Ta14N14H [#164], (10-11) face | ML-r2SCAN | work function 4.24 eV